Rough figures, taken from calculations and perturbed at random.

Checked the approximate HSE06 association energy (positive means attraction) for neutral defects for N on C's site next to Sn on C's site in C (Fd-3m) and got 1.47 eV.
For reference, the approximate HSE06 association energy (positive means attraction) for neutral defects for the In_Ga-Cu_Ga complex in gallium monoarsenide (GaAs) is about 0.1 eV.
Method: approximate HSE06; property: association energy (positive means attraction) for neutral defects; structure: the Li_Zn-F_O complex in monoclinic indium gallium zinc oxide (InGaZnO4) (P2/m, ordered alloy structure); value: 2.9 eV.
The association energy (positive means attraction) for neutral defects obtained with approximate HSE06 for the H_i-N_O complex in alpha-quartz silicon(IV) oxide is about 5.61 eV.
When the Ga_Al-F_O complex in alpha-aluminum(III) oxide is treated with approximate HSE06, the association energy (positive means attraction) for neutral defects is 1.5 eV.
Method: approximate HSE06; property: association energy (positive means attraction) for neutral defects; structure: In on Ga's site next to N on O's site in β-Ga2O3 (C2/m); value: -0.18 eV.
For the association energy (positive means attraction) for neutral defects for Al on Si's site next to C on Si's site in beta-Si3N4 (P63/m), the approximate HSE06 value is about 1.0 eV.
The approximate HSE06 result for the association energy (positive means attraction) for neutral defects of the S_O-S_O complex in α-quartz silicon(IV) oxide (P3_221) is 0.26 eV.
The approximate HSE06 number for the association energy (positive means attraction) for neutral defects of the Te_As-Te_As complex in CuAu-I ordered As2GaIn (ordered alloy structure) is 0.14 eV.
Within approximate HSE06, the association energy (positive means attraction) for neutral defects for the S_Si-N_Si complex in elemental silicon (Si) comes to about 2.60 eV.
This section concerns the Va_Hf-Ta_Hf complex in monoclinic hafnium zirconate (HfZrO4) (Pc, ordered alloy structure) (remark: the host may rearrange around Ta_Hf–v_Hf(0); v_Hf(0) can rearrange into a lower defect; the host may rearrange around v_Hf(0); v_Hf can rearrange into a lower defect), whose association energy (positive means attraction) for neutral defects in approximate HSE06 is about 3.1 eV.
For the Ta_Hf-Sr_Hf complex in monoclinic hafnium zirconate (HfZrO4) (Pc, ordered alloy structure), the association energy (positive means attraction) for neutral defects expected from approximate HSE06 is about 3.6 eV.
The association energy (positive means attraction) for neutral defects for the Al_Mg-Al_Mg complex in magnesium monoxide (MgO), according to approximate HSE06, is -0.28 eV.
Note that the approximate HSE06 association energy (positive means attraction) for neutral defects for the Re_W-C_S complex in 2H-tungsten(IV) sulfide (remark: the donor level of Re_W is probably too deep) is about 1.12 eV.
Within the approximate HSE06 approximation, the association energy (positive means attraction) for neutral defects for the Si_Ga-Al_Ga complex in beta-gallium sesquioxide (C2/m) takes the value -0.03 eV.
